Pa2SrSe6 (C2/m, monoclinic) by ML-r²SCAN+rVV10 => effective hole mass 1.31 m_0
MgSrLi2F6 (R3, rhombohedral) by ML-r2SCAN => effective hole mass 13.5 m_0
Al2LuLi3K6As6 (P4mm, tetragonal) by ML-r²SCAN+rVV10 => effective hole mass 0.91 m_0
C14H6Ag2N2NiO10 (P-1) by ML-r²SCAN+rVV10 => effective hole mass 8.6 m_0
C24H34O2S2 (P-1, triclinic) by ML-r²SCAN+rVV10 => effective hole mass 7.4 m_0
HfTl2Se3 (P21/m, monoclinic) by ML-r²SCAN+rVV10 => effective hole mass 0.39 m_0
V3Nb4TaO17 (C222, orthorhombic) by ML-r2SCAN => effective hole mass 10.1 m_0
cesium uranyl nitrate (C2/c, monoclinic) by ML-r2SCAN => effective hole mass 32.1 m_0
K(UO2)2(C2O4)2(OH)·2H2O (P21/m) by ML-r²SCAN+U => effective hole mass 8.0 m_0
WNaCs2Cl6 (Fm-3m, cubic) by ML-r²SCAN+U+rVV10 => effective hole mass 3.05 m_0
Rb4CsCl5 (Immm, orthorhombic) by ML-r²SCAN+rVV10 => effective hole mass 3.3 m_0
Hg4NdBa2P9 (P1, triclinic) by ML-r2SCAN => effective hole mass 0.54 m_0
Mg3Na5Sb2O10 (P1, triclinic) by ML-r²SCAN+U => effective hole mass 9.8 m_0
Al3Ga3Tl2Te10 (I-4m2, tetragonal) by ML-r²SCAN+rVV10 => effective hole mass 0.78 m_0
BiAmV2O8 (I-4m2) by ML-r2SCAN => effective hole mass 14.6 m_0
Co3MgCa2Cs3H18 (P-1, triclinic) by ML-r2SCAN => effective hole mass 47 m_0